Machine-learning estimates, not calculations

[surrogate DFT-HSE06] cubic calcium fluoride (Fm-3m), carbon-hydrogen pair (C_F–H_i): binding energy (positive if they attract) (C_F(-1) + H_i(+1) → C_F–H_i(0)) = 3.42 eV
[estimated DFT-r2SCAN] TiSi2 (Fddd), Au migration by the vacancy mechanism, C54, on Ti's site, paired with a vacancy of Ti: migration barrier = 4.48 eV
[estimated DFT-HSE06] molybdenite (molybdenum(IV) sulfide) (P6_3/mmc), complex formed by tungsten substituting for molybdenum and a vanadium interstitial: binding energy (positive if they attract) (Fermi level at the conduction band's bottom) = 0.06 eV
[ML-DFT-HSE06] cubic carbon (Fd-3m), interstitial vanadium diffusion, diamond-cubic, q = -1: migration barrier = 2.74 eV